According to ML-DFT (r2SCAN), Cs2IF5 (P21/m) has a predicted E_gap of 3.6 eV.
At the ML-r²SCANh level, NaInO2 (R-3m) (remark: without LO-TO splitting) shows a highest optical phonon frequency at Γ of 518 cm-1.
According to ML-r²SCAN+rVV10, monoclinic Sn2Ge3PbSe12 (C2/c) has a ΔEf of -0.3 eV/atom.
At the ML-hybrid DFT (HSE06) level, orthorhombic ordered Zr0.5Ti0.5O2(010) (Cmmm) (from the bulk band edges) shows an E_vac − E_VBM of 8.2 eV.
At the ML-r²SCAN+rVV10 and HSE06 level, triclinic SbC7I7Cl15F29 (P-1) shows an εs of 5.3.
At the ML-DFT (r2SCAN) level, hexagonal PtSc6Sb2 (P-62m) shows a plasma frequency of 2.2 eV.
According to ML-hybrid DFT (HSE06), monoclinic Ag3Ga3Zn6Te2S10(010) (Cm) (from the bulk band edges) has an E_vac − E_VBM of 5.9 eV.
At the ML-r²SCAN+rVV10 level, rhombohedral HgDy4Se2 (R-3m) shows a K0 of 69 GPa.
At the ML-r²SCAN+rVV10 with HSE06 band edges level, monolayer BiOI on Os(0001) (remark: this method failed a lab check) shows a Schottky barrier to the conduction band of -0.5 eV.
According to ML-r²SCAN+U, MnVS3 (Pnma) has a shear elastic modulus of 37 GPa.
At the ML-DFT (r2SCAN) level, Pt5GaSn (P4/mmm) shows a shear elastic modulus of 66 GPa.
According to ML-r²SCAN with HSE06's shift, SiO2-TeO2-B2O3 glass (molar ratio 79.4:14.8:5.8) (remark: a learned potential made the glass; this method failed a lab check) has a predicted band gap energy by the Tauc method of 4.8 eV.
According to ML-r²SCAN+rVV10 with HSE06 band edges, a Rh(001) coating on corundum-structured Ga2O3(0001) has a Schottky barrier to the conduction band of 1.9 eV.
At the ML-r²SCAN+rVV10 level, La2O3-HfO2-Bi2O3 glass (molar ratio 39.3:51.9:8.9) (remark: a learned potential made the glass) shows a Young's modulus of 89 GPa.
According to ML-r²SCAN+rVV10 with HSE06 band edges, orthorhombic GeAsSe(001) deposited on α-Mg3Sb2(10-11) has a valence-band offset (GeAsSe minus Mg3Sb2) of -1.9 eV.
According to ML-r²SCAN+rVV10 with HSE06 band edges, the hexagonal Ta2AlC(0001)/orthorhombic CaBr2(010) interface (remark: this method failed a lab check) has a Schottky barrier to the conduction band of 2.2 eV.
At the ML-HSE06+SOC level, Zn0.1875Cd0.8125S/In0.6875Al0.3125P on In0.875Al0.125As(001) (remark: this method failed a lab check) shows a valence-band offset (Zn0.1875Cd0.8125S minus In0.6875Al0.3125P) of -0.8 eV.
According to ML-hybrid DFT (HSE06), UTcAg2Cl12 (P-1) has a predicted E_gap of 1.6 eV.
According to ML-r²SCAN+rVV10, I41/a BaAu2O4(112) on P21 HfZrO4(001) [ferroelectric hafnia (100)] (remark: this method failed a lab check) has a work of separation of 2.0 J/m2.
At the ML-r²SCAN+rVV10 level, Ta2O5-TiO2-ZrO2-SiO2 glass (molar ratio 35.1:29.7:27:8.1) (remark: a learned potential made the glass) shows a mass density ρm of 6.3 g/cm^3.
At the ML-DFT (r2SCAN) level, monoclinic Sc2SiO (C2/c) shows a ΔEf of -1.9 eV/atom.
At the ML-r²SCAN+rVV10 level, a film of hcp Os(0001) on β-BaO2H2(10-1) (remark: this method failed a lab check) shows a work of separation of 1.0 J/m2.
According to ML-DFT (r2SCAN), orthorhombic TeZn4 (Immm) has a ΔEf of 0.0 eV/atom.
At the ML-DFT (r2SCAN) level, orthorhombic RuNi2Nb(001) (Cmcm) shows an Ead of S using r²SCAN of -2.8 eV.